# Learned estimates of DFT results for materials that may not exist (not calculations)

formula & space group & system & theory & remark & result \\
\hline
trigonal W$_3$Ta$_3$Ga$_2$N$_9$ & P31m & - & ML-r2SCAN & - & G 76 GPa \\
a-Si$_{0.7}$Al$_{0.27}$Y$_{0.03}$O$_x$N$_y$ (N/(N+O) = 0.2) & - & - & ML-r2SCAN & a learned potential made the glass & formation energy E$_f$ -2.55 eV atom⁻¹ \\
ScAl$_3$ contact to SiGe (001) & - & - & ML-r2SCAN & - & interface energy 0.81 J m-2 \\
Sc2HfRh4Zn & R-3m & (0001) surface & ML-r2SCAN & - & specific surface energy 2.05 J m-2 \\